ML-r2SCAN+rVV10 gives PaRb2S3 [C2/m, #12] an average electron effective mass of 8 m_0.
ML-r²SCAN predicts that CsK2MnO4 [I-42m, #121] has an average electron effective mass of 5 m_0.
ML-r²SCAN gives BaO6TiY2 [P42/n, #86] an average electron effective mass of 3 m_0.
ML-r2SCAN+U predicts that B2CaMn2O6 [R-3, #148] has an average electron effective mass of 0.5 m_0.